Estimates, from a fitted model

Columns: ML-estimated polycrystalline shear modulus [GPa]; ML-estimated heat of formation [eV/at.]; ML-estimated atomic volume Ω [Å³ per atom]; ML-estimated room-temperature thermal conductivity [W m⁻¹ K⁻¹]
Cd2Sn: 16.3, -0.01, 25.5, 37.8
Sb0.5Bi0.5: 17.1, -0.03, 33.1, 10.5
Al6P: 40.0, -0.14, 18.20, 34.2
Tl2Ni(Rb2Nb2O7)2·2H2O: 22.4, -2.08, 15.29, 0.92
CuFe(SiO3)2: 56, -2.37, 10.61, 4.53
Cs0.9Li0.1F: 9.6, -2.89, 25.5, 0.56
PbPt0.85Pd0.15F6: 17.1, -1.88, 14.00, 1.10
CMo (#187): 252, -0.21, 10.24, 143
Mg2AlC0.52N0.48: 62, -0.38, 14.54, 15.8
As0.98Sb0.02S: 7.6, -0.16, 25.2, 1.42
Zr2.63Ni2Sn0.37 (#136): 53, -0.56, 17.38, 10.6
CeO1.5Se0.5: 50, -3.27, 16.78, 3.19
TlB2: 46.5, 0.31, 13.13, 33.4
Ti2.94Ta0.06Al1.1C1.8: 123, -0.81, 13.06, 30.9
Ta6AlGeO4: 93, -1.53, 13.54, 5.5
Zr0.8H0.2C0.97: 140, -0.79, 11.64, 22.9
TaC0.931Ge0.049: 201, -0.72, 11.18, 32.9
Mg(Al2Ta)4: 89, -0.27, 16.45, 18.5
TiCdNi2Sb2: 46.3, -0.46, 18.49, 3.02
NaAlMo2: 51, 0.06, 17.73, 24.8
Fe0.03Os0.97: 265, -0.02, 13.99, 86
Ni0.95La0.05 (#229): 73, -0.08, 12.05, 49.5
LiF2: 19.0, -1.97, 9.82, 3.31
Ba0.92Ni4Sb9.37Sn2.63 (Im-3): 42.4, -0.31, 23.6, 12.1